Machine-learning estimates, not calculations

I4/mmm Pt2Si(100) on Ibam SiSe2(100) / ML-r2SCAN+rVV10 (remark: this method failed a lab check: work of separation) / work of separation 0.4 J/m^2
Rh2P(111)/PdCu3(111) / ML-r2SCAN+rVV10 / work of separation 2.7 J/m^2
LuMg(110)/MgGeO3(110) / ML-r2SCAN+rVV10 (remark: this method failed a lab check: work of separation) / work of separation 2 J/m^2
HfO2(011) (Pbca)/YTaO4(001) / ML-r2SCAN+rVV10 / work of separation 1.9 J/m^2
Cu(100)/TlI(001) / ML-r2SCAN+rVV10 (remark: this method failed a lab check: work of separation) / work of separation 0.9 J/m^2
YAg(100)/Ta3Al2C(100) / ML-r2SCAN+rVV10 / work of separation 3.6 J/m^2
YB2(10-11)/RuB2(001) / ML-r2SCAN+rVV10 / work of separation 3 J/m^2
BaPd(010)/FeNi3(100) / ML-r2SCAN+rVV10 / work of separation 1.8 J/m^2